| formula | space group | functional | Δn at 589 nm |
|---|---|---|---|
| Rb3Na4As4AtAu6 | No. 1 | ML-r2SCAN+rVV10 shifted to the HSE06 gap | 1.2 |
| RbPb2P5O15 | Pc | ML-r2SCAN shifted to the HSE06 gap | 0.015 |
| Ba3CeInS6 | No. 167 | ML-r2SCAN+rVV10 shifted to the HSE06 gap | 0.09 |
| potassium hexabromoselenate (K2SeBr6) | No. 162 | ML-r2SCAN+rVV10 shifted to the HSE06 gap | 0.04 |
| Ra2MgB6O12 | No. 148 | ML-r2SCAN shifted to the HSE06 gap | 0.09 |
| CsAsSe2 | No. 61 | ML-r2SCAN+rVV10 shifted to the HSE06 gap | 0.5 |
| SrZn(SeO3)2 | No. 15 | ML-r2SCAN shifted to the HSE06 gap | 0.12 |
| TiWN4H2 | Pm | ML-r2SCAN shifted to the HSE06 gap | 0.5 |
| PdCoF5 | No. 15 | ML-r2SCAN shifted to the HSE06 gap | 1.0 |
| Ba2Na2Y2BeCl14 | No. 194 | ML-r2SCAN+rVV10 shifted to the HSE06 gap | 0.010 |
| K3Ba2MgUMn2O10 | C2/m | ML-r2SCAN+U shifted to the HSE06 gap | 0.13 |
| KBaBiO4 | No. 107 | ML-r2SCAN shifted to the HSE06 gap | 0.09 |
| FrKI2 | No. 123 | ML-r2SCAN shifted to the HSE06 gap with spin–orbit coupling | 0.005 |
| Cr2Ag12Ge3MoO18 | No. 5 | ML-r2SCAN+U shifted to the HSE06 gap | 0.09 |
| KTaS2 | P63/mmc | ML-r2SCAN shifted to the HSE06 gap | 1.6 |
| P6H3N12O4F | Fdd2 | ML-r2SCAN+rVV10 shifted to the HSE06 gap | 0.06 |
| C7H13As3O5 | No. 107 | ML-r2SCAN+rVV10 shifted to the HSE06 gap | 0.04 |
| Ra2BiGeTe4 | No. 14 | ML-r2SCAN+rVV10 shifted to the HSE06 gap | 0.7 |
| Ra3Sb4As2F36 | No. 1 | ML-r2SCAN+rVV10 shifted to the HSE06 gap | 0.007 |
| Ra2Al8Si6P6O41 | P-1 | ML-r2SCAN shifted to the HSE06 gap | 0.014 |
| Fe2Mo2O9 | No. 36 | ML-r2SCAN+U shifted to the HSE06 gap | 0.07 |
| K3BeF5 | No. 140 | ML-r2SCAN shifted to the HSE06 gap | 0.0015 |
| Rb2KZnCl5 | No. 140 | ML-r2SCAN+rVV10 shifted to the HSE06 gap | 0.009 |
| Ca4SrFe2O8 | No. 139 | ML-r2SCAN shifted to the HSE06 gap | 0.05 |
| gadolinium oxychloride (GdOCl) | No. 166 | ML-r2SCAN+rVV10 shifted to the HSE06 gap | 0.04 |
| KBaVO4 | P-1 | ML-r2SCAN shifted to the HSE06 gap | 0.04 |
| Rb3Ba(PO4)2 | C2/m | ML-r2SCAN shifted to the HSE06 gap | 0.6 |
| Fr2KZrOF5 | No. 107 | ML-r2SCAN shifted to the HSE06 gap | 0.08 |
| CaAg2S2 | No. 164 | ML-r2SCAN shifted to the HSE06 gap | 0.05 |
| NdInBr2Cl2 | No. 31 | ML-r2SCAN+rVV10 shifted to the HSE06 gap | 0.07 |
| C12H15N3O4 | P1 | ML-r2SCAN+rVV10 shifted to the HSE06 gap | 0.5 |
| K2BiP2S7 | No. 15 | ML-r2SCAN+rVV10 shifted to the HSE06 gap | 0.17 |